Machine-learning estimates for possibly hypothetical materials.

With ML-r²SCAN, we obtain for Au3Ba3BiF3 (R-3m) a formation energy from the elements of -2.22 eV/atom.